ML estimates for materials that may not exist

We ran ML-DD-RSH-CAM on iodine on the selenium site (I(Se)) in cubic GeK4Se4 [P-43n, #218] (remark: further charges may be stable) and found that its E(+1/0) - E_VBM is 2.68 eV.
We ran ML-r2SCAN on cubic Ba2LaPtTe6 [Fm-3m, #225] and found that its estimated band-gap energy is 0.00 eV.
When an InxGa1−xAs (x = 0.8125)/InxGa1−xAs (x = 0.125) heterostructure, (001) orientation, at the in-plane lattice constant of GaAs is calculated with ML-HSE06 + SOC (remark: this method failed a lab check), the barrier height for holes going from In0.8125Ga0.1875As to In0.125Ga0.875As is 0.23 eV.
When BaO–La2O3–Al2O3–SiO2 glass (53.5 mol% BaO, 21.1 mol% La2O3, 19.7 mol% Al2O3, 5.6 mol% SiO2) is calculated with ML-r2SCAN+rVV10 (remark: a learned potential made the glass), the dens. is 5.11 g cm⁻³.
We ran ML-r2SCAN+rVV10 with HSE06 band edges on the Pt3Sn (111)–YVO4 (100) (zircon structure) interface and found that its barrier height ΦBn is 0.66 eV.
We ran ML-r2SCAN on Si0.56Ta0.31Sc0.13O1.16N0.62 glass (remark: a learned potential made the glass) and found that its estimated bandgap energy with band tails included is 2.63 eV.
We ran ML-r2SCAN on Ac7Fe21PbO43 [P21] and found that its static dielectric constant κ is 20.9.
When orthorhombic N2Pr4Te3 [Pnma, #62] is calculated with ML-r2SCAN+rVV10 (remark: 4f levels left out), the estimated band-gap energy is 1.16 eV.
When orthorhombic B9Cr4La3Ni3 [Cmmm, #65] is calculated with ML-r2SCAN, the room-temperature resistivity is 83 micro-ohm cm.
When Ge21As16Te31Se32 glass (at.%) is calculated with ML-r2SCAN+D3 (remark: a learned potential made the glass), the estimated Eg excluding tail states is 1.25 eV.
When La2O3–SrO glass (62.6 mol% La2O3, 37.4 mol% SrO) is calculated with ML-r2SCAN with HSE06's shift (remark: a learned potential made the glass; this method failed a lab check), the estimated Tauc optical gap is 4.64 eV.
We ran an ML model of a learned potential on amorphous Ga47Si6Se47 and found that its dens. is 4.48 g cm⁻³.